Neural-network predictions for possibly hypothetical materials (not calculations)

We ran ML-r2SCAN on a neutral fluorine-site vacancy (V$_{F}$) in Co$_{5}$(BO$_{3}$)$_{3}$F [Pnma, no. 62] (F-rich) and found that its net moment change is 1.05 Bohr magnetons.
We ran ML-r2SCAN on a neutral fluorine-site vacancy (V$_{F}$) in CsAsO$_{2}$F$_{2}$ [Pnma, no. 62] (F-rich) and found that its net moment change is 0.98 Bohr magnetons.
When a neutral molybdenum-site vacancy (V$_{Mo}$) in MoAlN$_{2}$ [Pna2$_{1}$, no. 33] (Mo-rich) is calculated with ML-r2SCAN, the net moment change is 0.46 Bohr magnetons.
When a neutral selenium-site vacancy (V$_{Se}$) in Sn$_{2}$MoSe$_{6}$ [P4$_{2}$/mnm, no. 136] (Se-rich) is calculated with ML-r2SCAN+U, the net moment change is 0.01 Bohr magnetons.
We ran ML-r2SCAN on a neutral iron-site vacancy (V$_{Fe}$) in Fe$_{3}$P [Fm$\bar{3}$m, no. 225] (Fe-rich) and found that its net moment change is -1.48 Bohr magnetons.
We ran ML-r2SCAN on a neutral aluminum-site vacancy (V$_{Al}$) in LaIr$_{3}$Al$_{2}$ [Imma, no. 74] (Al-rich) and found that its net moment change is 0.00 Bohr magnetons.
We ran ML-r2SCAN on a neutral Au vacancy in CAuAl [P63/mmc] (Au-rich) and found that its net moment change is 0.00 Bohr magnetons.
When a neutral molybdenum-site vacancy (v$_{Mo}$) in Bi$_{12}$VMo$_{20}$ [I23, no. 197] (Mo-rich) is calculated with ML-r2SCAN+U, the net moment change is 0.01 Bohr magnetons.